These calculated values have been blurred a little, so none is exact

| formula | system | method | remark | result |
|---|---|---|---|---|
| monoclinic ZrO2 | Y on Zr's site | approximate HSE06 | the host may rearrange around Y_Zr(+1) | distance of the +1/0 level below the conduction band 5.42 eV |
| monoclinic HfO2 | F_O-Lu_Hf complex | approximate HSE06 | - | ε(0/-1) − E_V 5.7 eV |
| 4H-SiC | V_C-H_i pair | approximate HSE06 | - | binding energy for v_C(+2) + H_i(+1) → v_C–H_i(+3) 0.98 eV |